- Gd2LuYGe2O10 (Pc): ML-DFT-r2SCAN shear modulus μ 66 GPa